Estimates for ideal, clean interfaces

With surrogate r2SCAN+rVV10, we obtain for Hf(0001) on LaGaO$_{3}$(010) (remark: this method failed a lab check: a work of adhesion's change between two substrates) a reversible work per unit area to separate the interface into two free surfaces of 4.02 J/m2.
Calculations on P63/mmc Ta4AlC3(0001) on Pnma LaAsTe(100) with surrogate r2SCAN+rVV10 (remark: this method failed a lab check: work of separation) yield a work per unit area to separate the interface into two free surfaces of 2.26 J/m2.
With surrogate r2SCAN+rVV10, we obtain for a rhombohedral B$_{6}$P(10$\bar{1}$1)/cubic BaSnO$_{3}$(110) junction a work per unit area to separate the interface into two free surfaces of 2.83 J/m2.
Calculations on a monoclinic Cu$_{2}$SiSe$_{3}$(010)/tetragonal ZnGeP$_{2}$(110) junction with surrogate r2SCAN+rVV10 yield a work per unit area to separate the interface into two free surfaces of 1.63 J/m2.
Calculations on a fcc Co(111)/tetragonal CdZnTe$_{2}$(001) [zincblende (100)] junction with surrogate r2SCAN+rVV10 (remark: this method failed a lab check: work of separation) yield a work per unit area to separate the interface into two free surfaces of 1.31 J/m2.
With surrogate r2SCAN+rVV10, we obtain for a hexagonal Co(0001)/cubic BAs(111)A junction (remark: this method failed a lab check: work of separation) a work per unit area to separate the interface into two free surfaces of 3.13 J/m2.
Calculations on P63/mmc Lu(10-11) on I-4 ZnIn2Te4(100) with surrogate r2SCAN+rVV10 (remark: this method failed a lab check: work of separation) yield a work per unit area to separate the interface into two free surfaces of 1.93 J/m2.
With surrogate r2SCAN+rVV10, we obtain for a tetragonal HfH$_{2}$(101)/bcc Mo(111) junction a work per unit area to separate the interface into two free surfaces of 3 J/m2.
With surrogate r2SCAN+rVV10, we obtain for a fcc Pd(110)/rhombohedral RbSmS$_{2}$(10$\bar{1}$1) junction (remark: this method failed a lab check: work of separation) a work per unit area to separate the interface into two free surfaces of 1.51 J/m2.
With surrogate r2SCAN+rVV10, we obtain for P42/mnm SnO2(110) on Pm-3m RbAu(110) a work per unit area to separate the interface into two free surfaces of 1.24 J/m2.
With surrogate r2SCAN+rVV10, we obtain for a hexagonal Hf$_{5}$Al$_{3}$N(10$\bar{1}$0)/B2 TbMg(100) junction a work per unit area to separate the interface into two free surfaces of 2.55 J/m2.
Calculations on Re(0001) on TiAl-ended Ti3AlN(001) (antiperovskite structure) with surrogate r2SCAN+rVV10 (remark: this method has passed no lab check, and failed one on pairs that react) yield a reversible work per unit area to separate the interface into two free surfaces of 4.23 J/m2.